Machine-learning estimates, not calculations

According to ML-estimated HSE06 hybrid DFT, P on Ga's site next to a vacancy of N in wurtzite GaN (space group P63mc) (remark: shallow levels aren't counted) has a (0/+) thermodynamic transition level above the valence band edge of 2.97 eV.